{"formula": "GdHfFe4", "sg": "Pbam, orthorhombic", "xc": "ML-r²SCAN", "mean sound speed [km/s]": 2.8}